Machine-learning estimates, not calculations

Within ML-estimated HSE06, a Te_S substitution beside iron replacing a tungsten atom in 2H-WS2 in P63/mmc is found to have a pair binding energy (Fe_W(-2) + Te_S(0) → Fe_W–Te_S(-2)) of -0.03 eV.